Machine-learning estimates, not calculations

Crystal, Method, Remark, Work of interfacial separation [J/m²]
cubic NdHg (100)/orthorhombic Sr₃Sn₂O₇ (100) interface, estimated r2SCAN+rVV10, this method failed a lab check: work of separation, 1.34
Fm-3m Co2FeSi(110) on Pm-3m Ni3Si(110), estimated r2SCAN+rVV10, -, 4.82
tetragonal IrO₂ (100)/rhombohedral SrCN₂ (011̄2) interface, estimated r2SCAN+rVV10, this method failed a lab check: work of separation, 1.26
cubic Cr₃Si (100)/tetragonal LaSF (001) interface, estimated r2SCAN+rVV10, this method failed a lab check: work of separation, 1.49
tetragonal V₈N (100)/cubic BN (110) interface, estimated r2SCAN+rVV10, this method failed a lab check: work of separation, 3.79
hexagonal Re (101̄1)/cubic BaTe (100) interface, estimated r2SCAN+rVV10, this method failed a lab check: work of separation, 1.41
cubic HfN (100)/cubic Mo₃Al₂C (100) interface, estimated r2SCAN+rVV10, -, 3.53
hexagonal Hf (101̄0)/rhombohedral CaGa₂As₂ (101̄4) interface, estimated r2SCAN+rVV10, this method failed a lab check: work of separation, 2.44